Estimates, from a fitted model

# ML-estimated C11 [gigapascals]; ML-estimated Debye temperature [K]
Rb2AgBiBr6 is 40.1 139
InAsSe4 is 33.5 163
Co3Mo5 is 396 433
Pm2S3 is 127 309
Pt3Ge [Pm-3m] is 286 239
BaIF0.97Cl0.03 is 57 188
FBr [Fm-3m] is 15.0 147
MnTiTeO6 is 275 473